| Formula | Space group | Method | Effective mass of electrons [m_e] |
|---|---|---|---|
| tetragonal C6H6F2FeO2Se2 | I4_1md, tetragonal | ML-r2SCAN+rVV10 | 5.1 |
| tetragonal CsLaTiO4 | P4/nmm, tetragonal | ML-DFT (r2SCAN) | 0.83 |
| monoclinic BaInH5 | P2_1, monoclinic | ML-DFT (r2SCAN) | 0.65 |
| monoclinic MnPaAs2N6 | C2/c, monoclinic | ML-DFT (r2SCAN) | 2.74 |
| orthorhombic RbBaAs | Pnma, orthorhombic | ML-r2SCAN+rVV10 | 0.29 |
| orthorhombic CuMoCO6 | P2_12_12, orthorhombic | ML-r2SCAN+rVV10 | 8.6 |
| Ba3CaO4 | R-3c | ML-r2SCAN+U | 0.69 |
| orthorhombic ZnAu2GeS4 | Pca2_1, orthorhombic | ML-HSE06+SOC | 0.40 |